These calculated values have been blurred a little, so none is exact.

Density functional theory with approximate r²SCAN puts the W_sep (unrelaxed) for the a-ZrO2–crystalline Rh interface, interfacial oxygen 2 nm⁻² (remark: a learned potential made the glass) at 1.59 J/m2.
The predicted conduction band lineup (film measured from the substrate) for a SrTiO3(110)/InGaP2(100) [zincblende (110)] heterostructure, using approximate r²SCAN+rVV10 with HSE06 band edges, is -1.46 eV.
For Cl on C's site next to interstitial C in 4H-SiC (P63mc) (remark: Cl_C–C_i(0) has rearranged away from the named sites), approximate HSE06 gives the association energy for Cl_C× + C_i× ⇌ (Cl_C-C_i)× (energy released on pairing) as about 3.95 eV.
Approximate r²SCAN puts the energy of segregation from the silicon interior to the interface for O as an interstitial at the interface of Si0.5Ge0.5 on Si(110) (1.19×10¹⁴ per cm²) (remark: the alloy is an ordered stand-in) at -0.23 eV.
At the approximate r²SCAN level, the energy of segregation from the silicon interior to the interface for the Ge/Si(001) heterojunction with Cu incorporated interstitially at the interface (at a coverage of 1.69 × 10¹⁴ atoms cm⁻²) (remark: another sort of site lies lower) is about 0.1 eV.
For reference, the approximate HSE06 highest transition state energy for dopant hopping for S migration by the vacancy mechanism in HfO2 (Pca21, polar orthorhombic, on O's site, paired with a vacancy of O, charge 0) (remark: At the highest saddle the closed shell isn't the lowest electronic state) is about 2.2 eV.
